Machine-learning estimates, not calculations

crystal; method; remark; work per unit area to separate the interface into two free surfaces [J m⁻²]
NbB(010)/Nb(110); estimated r2SCAN+rVV10; -; 4.39
ThOTe(001)/LiCoO₂(10-14); estimated r2SCAN+rVV10; -; 0.51
Co₂AlSi₂(0001)/Gd₃BiO₃(20-1); estimated r2SCAN+rVV10; this method failed a lab check: work of separation; 2.12
WSi₂(001)/Yb₃Si₅(10-11); estimated r2SCAN+rVV10; -; 2.13
YP(100)/Nb₃B₄(001); estimated r2SCAN+rVV10; -; 2.37
YPt₂(110)/Ga₂AsP(112) [zincblende (110)]; estimated r2SCAN+rVV10; this method failed a lab check: work of separation; 1.84
Ir(100)/K₂S(110); estimated r2SCAN+rVV10; this method failed a lab check: work of separation; 1.35
Hf₂Si(101)/Pd₇Se₄(010); estimated r2SCAN+rVV10; -; 3.9